Values estimated by a neural network for possibly hypothetical materials (not calculations).

With ML-r²SCAN+rVV10, we obtain for ordered SrTe₁.₇₅S₀.₂₅ (P4̄) a shear modulus of 19.0 GPa.

With ML-r²SCAN, quasi-harmonic to first order, we obtain for Ga₁₆PdZr₂ (R3m) a mean linear thermal expansion at 300 K by r2SCAN of 16.9 10⁻⁶/K.

With ML-r2SCAN meta-GGA, we obtain for Cd2Ga6Sb9P (P6322) an energy of formation of -0.13 eV per atom.

Calculations on molybdenum containing dissolved technetium at 850 kelvin with ML-r2SCAN meta-GGA yield a free energy of segregation to grain boundaries of -0.34 eV.

Calculations on Ni on 3C-SiC(001) with ML-r2SCAN meta-GGA yield an interface energy of 1.28 J/m².

Calculations on the (10-10) surface of GaGeTe (P63mc) with ML-r2SCAN meta-GGA yield a surface energy of 0.62 J/m².

With ML-r²SCAN+rVV10 with HSE06 band edges, we obtain for Sc on the In site in InSc₂Tl₃Se₆ (C2/m) (in the growth that favours it most) (remark: further charges may be stable) a formation energy with Fermi level in mid gap of -0.02 eV.

With ML-r²SCAN+U on a learned potential's paths, we obtain for Mg vacancy hopping in Co₂MgO₄ (I4₁md) (ion charge: 2, path: the easiest) a migration barrier of 0.93 eV.

With ML-r²SCAN+rVV10, we obtain for BS₃ (P1̄) (temperature: 300) a mean lattice thermal conductivity with one isotope of each element at 300 K by the Boltzmann equation in r2SCAN of 5.2 W/(m K).

With an ML model of a dielectric-dependent hybrid+SOC, we obtain for the junction between NaTaO₃ and CaSn₀.₅Zr₀.₅O₃ grown on CaZr₀.₂₅Hf₀.₇₅O₃(001) (remark: this method failed a lab check) an electron barrier from the first layer into the second of 2.05 eV.

With ML-r²SCAN+rVV10 with HSE06 band edges, we obtain for P-3m1 SrMg2As2(0001) on I-42d CuInS2(110) a valence offset (film less substrate) of 0.09 eV.

With ML-r2SCAN meta-GGA, we obtain for Rh₄Ta (P4₂/m) an energy of formation of -0.44 eV per atom.

Calculations on TlCu3S2 (P21/c) with ML-r2SCAN meta-GGA yield a shear modulus of 15.2 GPa.

With ML-HSE06+SOC, we obtain for the junction between In₀.₃₁₂₅Ga₀.₆₈₇₅As₀.₇₅P₀.₂₅ and GaP₀.₁₂₅As₀.₈₇₅ grown on GaAs₀.₂₅P₀.₇₅(001) (remark: this method failed a lab check) a hole barrier from the first layer into the second of 0.07 eV.

Calculations on Sr2GaSn6 (Immm) with ML-r2SCAN meta-GGA yield an estimated band gap of 0.00 eV.

Calculations on non-crystalline In₀.₈₁Sn₀.₁₄Zn₀.₀₅O₁.₅₅ with ML-r²SCAN+rVV10 (remark: a learned potential made the glass) yield a Young's modulus of 111 GPa.

Calculations on the (001) surface of ordered Zr₀.₁₂₅Ti₀.₈₇₅O₂ (C2/m) (from the bulk band edges) with ML-HSE06 hybrid DFT yield an ionization potential of 7.91 eV.

With ML-r²SCAN with HSE06's shift, we obtain for non-crystalline Ga₁₅Se₇₂Ta₁₃ (remark: a learned potential made the glass; this method failed a lab check) an estimated Tauc gap of 1.54 eV.

With ML-r2SCAN meta-GGA, we obtain for the (130) surface of InZnAgS₃ (C222₁) an ionization potential of 6.03 eV.

Calculations on the Al self-interstitial in Al₃ScC₃ (P6₃/mmc) with ML-HSE06 hybrid DFT (remark: further charges may be stable) yield a transition level above valence band (+1/0) of 0.73 eV.

Calculations on Mo vacancy hopping in AgMo₃ (Pm3̄n) (path: the easiest) with ML-r²SCAN on a learned potential's paths yield a migration barrier of 1.13 eV.

Calculations on CaLaNiSi (Cm) with ML-HSE06 hybrid DFT yield an estimated band gap of 0.00 eV.

Calculations on the trigonal MgBr₂(0001)/orthorhombic Ta₃I₇(001) heterojunction with ML-r²SCAN+rVV10 with HSE06 band edges yield a valence offset (film less substrate) of -2.24 eV.

With ML-r2SCAN meta-GGA, we obtain for the (101̄1) surface of K₂Cs (P6₃/mmc) a surface energy of 0.09 J/m².

With ML-r²SCAN+rVV10, we obtain for 1L-WSSe (Se side down) in contact with Pd(100) a unrelaxed work of separation of 1.32 J/m².

Calculations on the Co(0001)/β-silicon nitride-structured Si₃N₄(0001) interface with ML-r²SCAN+rVV10 with HSE06 band edges yield an electron barrier of 3.81 eV.

With ML-r2SCAN meta-GGA, we obtain for Ba₈InSiAg (Amm2) an energy of formation of -0.23 eV per atom.

Calculations on a neutral Se-site vacancy in PuUK₂Se₄ (P2/m) (Se-rich) with ML-r2SCAN meta-GGA yield a defect formation energy of 4.56 eV.

With ML-r²SCAN+rVV10 with HSE06 band edges, we obtain for As incorporated on the Se sublattice in GaAgP₂Se₆ (P3̄1c) (in the growth that favours it most) (remark: further charges may be stable) a formation energy with Fermi level in mid gap of 0.97 eV.

Calculations on the junction between PbHf₀.₅Zr₀.₅O₃ and LaSc₀.₇₅Ga₀.₂₅O₃ grown on LaInO₃(001) with an ML model of a dielectric-dependent hybrid+SOC (remark: this method failed a lab check) yield an electron barrier from the first layer into the second of 1.97 eV.

With ML-r2SCAN meta-GGA, we obtain for TaNdNaKO₅ (P4/nmm) a shear modulus of 41.0 GPa.

With ML-r²SCAN with HSE06 band edges, we obtain for the YIn/Ga₂AsSb(110) interface (remark: this method failed a lab check) an electron barrier of 0.01 eV.